C15H7NO3S (space group P-1), interstitial O | ML-r2SCAN with HSE06 band edges (remark: further charges may be stable) | transition level ε(+1/0) measured from the VBM: 0.28 eV
GaB2N3 (space group Cc), N vacancy (V(N)) | ML-r2SCAN with HSE06 band edges (remark: further charges may be stable) | transition level ε(+1/0) measured from the VBM: 3.60 eV
Th2HfO6 (space group Immm), Nb on Th's site | ML-HSE06 (remark: further charges may be stable) | transition level ε(+1/0) measured from the VBM: 3.59 eV
ordered ZnSnAs0.5P1.5 (space group C2), P vacancy (V(P)) | ML-r2SCAN with HSE06 band edges (remark: further charges may be stable) | transition level ε(+1/0) measured from the VBM: 0.55 eV
Mg3BN3 (space group P63/mmc), Si on B's site | ML-HSE06 (remark: further charges may be stable) | transition level ε(+1/0) measured from the VBM: 0.53 eV
C16H18N2O9 (space group P1), N self-interstitial (N(i)) | ML-HSE06 (remark: further charges may be stable) | transition level ε(+1/0) measured from the VBM: 1.09 eV
Sr2Li2Si5O13 (space group P-1), Pd replacing Li (Pd(Li)) | ML-HSE06 (remark: further charges may be stable) | transition level ε(+1/0) measured from the VBM: 3.31 eV
BaF2 (space group Fm-3m), interstitial H | ML-HSE06 (remark: further charges may be stable) | transition level ε(+1/0) measured from the VBM: 5.75 eV
Ga3Sr3SbGe2O14 (space group P321), Sb vacancy (V(Sb)) | ML-r2SCAN with HSE06 band edges (remark: further charges may be stable) | transition level ε(+1/0) measured from the VBM: 1.54 eV
MgInAlO4 (space group Cmcm), Cr on In's site | ML-r2SCAN with HSE06 band edges (remark: further charges may be stable) | transition level ε(+1/0) measured from the VBM: 1.96 eV
CaNa4P2 (space group R-3m), P vacancy (V(P)) | ML-r2SCAN with HSE06 band edges (remark: further charges may be stable) | transition level ε(+1/0) measured from the VBM: 1.64 eV
Ba3S4I2 (space group C2/c), Ba vacancy (V(Ba)) | ML-r2SCAN+rVV10 with HSE06 band edges (remark: further charges may be stable) | transition level ε(+1/0) measured from the VBM: 0.40 eV
ordered Hf0.5Ti0.5O2 (space group I41/a), Nb replacing Ti (Nb(Ti)) | ML-HSE06 (remark: further charges may be stable) | transition level ε(+1/0) measured from the VBM: 3.94 eV
Cd2HgS3 (space group Cc), H interstitial defect (H(i)) | ML-DD-RSH-CAM (remark: further charges may be stable) | transition level ε(+1/0) measured from the VBM: 1.92 eV
WCu2O4 (space group P-1), Mg replacing Cu (Mg(Cu)) | ML-HSE06 (remark: further charges may be stable) | transition level ε(+1/0) measured from the VBM: 1.62 eV
ordered In0.5Ga0.5N (space group I-42d), H interstitial defect (H(i)) | ML-HSE06 (remark: further charges may be stable) | transition level ε(+1/0) measured from the VBM: 1.50 eV
ordered Ba0.4Sr0.6NaP (space group C2221), P antisite on the Na site (P(Na)) | ML-HSE06 (remark: further charges may be stable) | transition level ε(+1/0) measured from the VBM: 0.80 eV
MnFrAs (space group P4/nmm), As antisite on the Fr site (As(Fr)) | ML-HSE06 (remark: further charges may be stable) | transition level ε(+1/0) measured from the VBM: 0.28 eV
Sc4C3 (space group I-43d), vanadium replacing Sc | ML-r2SCAN with HSE06 band edges (remark: further charges may be stable) | transition level ε(+1/0) measured from the VBM: 0.31 eV
TaGaZn2N4 (space group Pmn21), N vacancy (V(N)) | ML-HSE06 (remark: further charges may be stable) | transition level ε(+1/0) measured from the VBM: 2.73 eV
Sc2GaN3 (space group Cc), Sc self-interstitial (Sc(i)) | ML-HSE06 (remark: further charges may be stable) | transition level ε(+1/0) measured from the VBM: 3.02 eV
InPrO3 (space group Pnma), Sn replacing In (Sn(In)) | ML-HSE06 (remark: further charges may be stable; 4f levels left out) | transition level ε(+1/0) measured from the VBM: 4.26 eV
KNa7TeMo9Se12 (space group R3m), Te vacancy (V(Te)) | ML-r2SCAN+rVV10 with HSE06 band edges (remark: further charges may be stable) | transition level ε(+1/0) measured from the VBM: 0.63 eV
KS2O3 (space group Cc), H interstitial defect (H(i)) | ML-HSE06 (remark: further charges may be stable) | transition level ε(+1/0) measured from the VBM: 2.45 eV